Approximate values from a learned model (not first-principles results)

Q: What does ML-r²SCAN give for a Mg3Mo gate electrode on amorphous alumina, with 4.5 O/nm² at the interface (remark: a learned potential made the glass; this method failed a lab check)?
A: The eWF is 3.34 eV.

Q: What does ML-r²SCAN give for a crystalline Mo3ZrN4 gate electrode on amorphous hafnium oxide, with 2 O/nm² at the interface (remark: a learned potential made the glass; this method failed a lab check)?
A: The eWF is 4.40 eV.

Q: What does ML-r²SCAN give for an AuSc gate electrode on amorphous alumina (remark: a learned potential made the glass; this method failed a lab check)?
A: The eWF is 3.55 eV.

Q: What does ML-r²SCAN give for a largely disordered rhenium gate electrode on amorphous hafnium oxide, with 4.5 O/nm² at the interface (remark: a learned potential made the glass; this method failed a lab check)?
A: The eWF is 4.55 eV.